Machine-learning estimates, not calculations

Q: What does ML-estimated r2SCAN+rVV10 give for Im-3m Na(100) with a Fm-3m Ag(111) overlayer?
A: The W$_{sep}$ is 1.03 J/m².

Q: What does ML-estimated r2SCAN+rVV10 give for I4/mmm La$_2$O$_2$Te(103) with a P6$_3$/mmc Nb$_2$AlC(0001) overlayer (remark: this method failed a lab check: work of separation)?
A: The W$_{sep}$ is 1.94 J/m².

Task: estimate the ML-estimated r2SCAN+rVV10 result for P4$_2$/ncm AuI(001) with a P6$_3$/mmc C(0001) overlayer (remark: this method failed a lab check: work of separation).
Answer: W$_{sep}$ 0.27 J/m²

Task: estimate the ML-estimated r2SCAN+rVV10 result for Pmmn Cu3Al(021) on P63/mmc Zr(10-10).
Answer: W$_{sep}$ 3.32 J/m²

Task: estimate the ML-estimated r2SCAN+rVV10 result for Pnma Ca$_3$SiO(110) with a P6$_3$/mmc AuSn(0001) overlayer (remark: this method failed a lab check: work of separation).
Answer: W$_{sep}$ 1.94 J/m²

Task: estimate the ML-estimated r2SCAN+rVV10 result for Cmcm Zr3AlN(010) on Pnnm PtGe2(101).
Answer: W$_{sep}$ 3.87 J/m²

Task: estimate the ML-estimated r2SCAN+rVV10 result for R-3c Cr$_2$O$_3$(0001) with an Im-3m Cs(111) overlayer (remark: this method failed a lab check: work of separation).
Answer: W$_{sep}$ 1.52 J/m²

Q: What does ML-estimated r2SCAN+rVV10 give for P6$_3$/mmc Be(0001) with a P6$_3$/mcm Sc$_5$Ge$_3$(10-11) overlayer?
A: The W$_{sep}$ is 2.3 J/m².